ML estimates for materials that may not exist (not calculations)

At the ML-r²SCAN+rVV10 level, Co₂AlSi₂(0001) with a Na(110) overlayer (remark: this method failed a lab check) shows an ideal work of separation of 1.4 J m-2.

At the ML-r2SCAN meta-GGA level, ZnS(001) contacted by TiRu shows a γ_int of 0.9 J m-2.

According to ML-r²SCAN+rVV10 with HSE06 band edges, the BiOBr monolayer/Pd(100) interface (remark: this method failed a lab check) has an E_c − E_F at the interface of -0.2 eV.

According to ML-r²SCAN+U, the (132) surface of NiMn4O5 [I4/m] has a surface energy per unit area of 1.0 J m-2.

At the ML-r2SCAN meta-GGA level, Au3Ga [Pm-3m] shows a mean linear CTE at 300 K of 22 ppm/°C.

At the ML-r2SCAN meta-GGA level, SrTeO₃ [R3m] (remark: without LO-TO splitting) shows a maximum zone-center phonon frequency (no LO-TO splitting) of 724 1/cm.

At the ML-r²SCAN+rVV10 level, amorphous arsenic-tellurium-selenium (41 at.% As, 10 at.% Te and 49 at.% Se) (remark: a learned potential made the glass) shows an elastic modulus (E) of 16 GPa.

According to ML-HSE06 with spin–orbit coupling, the InₓGa₁₋ₓSb (x = 0.125)/In₀.₀₆₂₅Al₀.₉₃₇₅As₀.₂₅Sb₀.₇₅ heterojunction grown on GaSb(001) (remark: this method failed a lab check) has a conduction band offset E_c(second layer) − E_c(first layer) of 0.4 eV.

According to ML-r2SCAN meta-GGA, the (103) surface of YOsCo [Imma] has a surface energy per unit area of 2.0 J m-2.

At the ML-r²SCAN+rVV10 level, amorphous In60Si29Ge11 oxide (remark: a learned potential made the glass) shows a dens. of 5.3 g/cc.

According to ML-r²SCAN+rVV10, amorphous Ga60In40 oxide (remark: a learned potential made the glass) has a per-atom formation energy of -1.9 eV per atom.

According to ML-r²SCAN with HSE06's shift, amorphous gallium-tellurium (26 at.% Ga and 74 at.% Te) (remark: a learned potential made the glass; this method failed a lab check) has an estimated optical gap E_opt from Tauc extrapolation of 0.7 eV.